ML estimates for known or invented materials (not calculations)

Formula, Method, Remark, Hole barrier from the film into the substrate [eV]
C2/c Ba2ZnO3(001) on Cmcm BaCu4S3(010), ML-r2SCAN+rVV10 with HSE06 band edges, -, -2.2
P6₃/mmc InSe(0001)/P6₃/mmc WSe₂(0001), ML-r2SCAN+rVV10 with HSE06 band edges, -, -0.6
P2₁ Te₂O₅(001)/P6₃mc AlN(10-10), ML-r2SCAN+rVV10 with HSE06 band edges, -, -0.7
Fm-3m NaBr(110)/I-42d CuInSe₂(110), ML-r2SCAN+rVV10 with HSE06 band edges, -, -2.5
Pnma YScO₃(001)/Cmce P(010), ML-r2SCAN+rVV10 with HSE06 band edges, -, -2.5
Fm-3m BaF₂(111)/Cmcm KCuO₂(010), ML-r2SCAN+rVV10 with HSE06 band edges, -, -3.8
Pnma BiF₃(101)/P6₃/m Si₃N₄(0001), ML-r2SCAN+rVV10 with HSE06 band edges, -, -3.0
R-3 SbI₃(0001)/F-43m GaAs(100), ML-r2SCAN+rVV10 with HSE06 band edges, -, -1.9
R-3 NiTiO3(10-11) on Fd-3m Si(111), ML-r2SCAN+rVV10 with HSE06 band edges, -, -2.7
"I4/mmm Rb₂HgO₂(001)/F-43m GaSb(100), fit 2", ML-r2SCAN+rVV10 with HSE06 band edges, -, -1.4
Pnma InSbS₃(001)/Fm-3m PbSe(110), ML-r2SCAN+rVV10 with HSE06 band edges, -, -1.7
F-43m CdTe(110)/Cmce P(010), ML-r2SCAN+rVV10 with HSE06 band edges, -, -0.9
Fd-3m MgAl2O4(110) on I4/mcm TlInSe2(110), ML-r2SCAN+rVV10 with HSE06 band edges, -, -3.1
P4/nmm PrOI(001) on Pnma SnS(100), ML-r2SCAN+rVV10 with HSE06 band edges, 4f levels left out, -2.2
Pnma Ca2GeO4(100) on Pna21 CdP2(100), ML-r2SCAN+rVV10 with HSE06 band edges, -, -2.5
Fm-3m ThO2(110) on Pnma Ca2Ge(011), ML-r2SCAN+rVV10 with HSE06 band edges, -, -4.8